All results below come from a machine-learned surrogate that estimates what the named method would give; none is a calculation or measurement. Some random noise has been added.

Using ML-estimated HSE06, we find that the stepwise interstitial binding energy for the Se2V cluster in Ge (Fd-3m) after capturing the Hf_i defect (remark: all defects neutral) is 2.54 eV.
Next is a dopant-vacancy complex of composition In4V in Si with the Cr interstitial attached, where ML-estimated HSE06 puts the neutral-interstitial binding energy at 1.50 eV.
ML-estimated HSE06 | an extra Zn atom between lattice sites as a nearest neighbour of a single O atom replacing Si in SiGe, ordered as zinc blende (the real alloy is random) (remark: all defects neutral) | pair binding energy | 2.9 eV
Modelling the complex formed when H at an interstitial site joins a vacancy whose nearest neighbours include two Zn in Si (Fd-3m) with ML-estimated HSE06, one finds that the sequential binding energy (energy with which the preformed neutral cluster holds one further neutral interstitial) is 2.5 eV.
In the case of the nearest-neighbour configuration of one La atom in place of a host Si atom and Ta at an interstitial site in silicon, the defect binding energy (pair and separate parts all uncharged, positive means bound) from ML-estimated HSE06 is 2.85 eV.
The ML-estimated HSE06 result for the trap binding energy (last interstitial only, all species neutral, positive if trapped) of Mn at an interstitial site held at the vacancy-centred InV cluster in silicon is 2.0 eV.
Turning to Sn substituting for Si with interstitial Nb as its nearest neighbour in Si (Fd-3m), the ML-estimated HSE06 neutral-state binding energy amounts to 0.35 eV.
Next is a single As2Al2V defect in Ge (Fd-3m) (remark: all defects neutral), where ML-estimated HSE06 puts the cumulative binding energy at 3.9 eV.
[ML-estimated HSE06] The interstitial trapping energy for a vacancy whose nearest neighbours include three N in germanium with a single Mo interstitial attached (remark: all defects neutral) is 3.0 eV.
The ML-estimated HSE06 result for the interstitial binding energy (relative to the existing neutral cluster and a distant neutral interstitial, positive if bound) of the SnV complex in Ge with the Al_i defect attached is 4.23 eV.
This section concerns the Ni interstitial attached to the vacancy-centred SnV cluster in silicon (remark: all defects neutral), whose binding energy of the added interstitial in ML-estimated HSE06 is about 2.76 eV.
The binding energy (neutral pair relative to its separate neutral parts, positive if bound) for H at an interstitial site as a nearest neighbour of one Mn atom in place of a host Ge atom in germanium, according to ML-estimated HSE06, is about 2.4 eV.
